{"formula": "P63/mmc K3Bi(0001) on P3121 GeO2(10-11)", "xc": "ML-r2SCAN+rVV10 with HSE06 band edges", "conduction offset (film less substrate) [eV]": -0.52}
{"formula": "CV2O6", "sg": "P-1", "case": "at 300 K", "xc": "ML-r2SCAN+U", "lattice thermal conductivity (c) [W/(m K)]": 5.4}
{"formula": "Zr3NiPd2Al3", "sg": "P-62m", "xc": "ML-DFT (r2SCAN)", "elastic constant (C13) [GPa]": 132}
{"formula": "Cd4Cr3Mg2Li2Cl16", "sg": "Im-3", "xc": "ML-r2SCAN+rVV10", "magnetisation [T]": 0.215}